Machine-learning estimates, not calculations

4H-SiC, Cl–Cu complex (Clᵢ–Cuᵢ); ML-estimated HSE; complex binding energy for Fermi energy at mid-gap (energy released on pairing): 0.06 eV
cubic Sc₂O₃, N–Sn complex (N_O–Sn_Sc); ML-estimated HSE; complex binding energy for N_O²⁺ + Sn_Sc¹⁺ → (N_O–Sn_Sc)³⁺ (energy released on pairing): -0.38 eV
m-HfO₂, Ta–Fe complex (Ta_Hf–Feᵢ); ML-predicted HSE; complex binding energy for Ta_Hf¹⁺ + Feᵢ⁰ → (Ta_Hf–Feᵢ)¹⁺ (energy released on pairing): 0.21 eV
2H-WSe2 (P63/mmc), Be on W's site next to interstitial N; ML-HSE; complex binding energy for Be_W¹⁻ + Nᵢ¹⁺ → (Be_W–Nᵢ)⁰ (energy released on pairing): 2.25 eV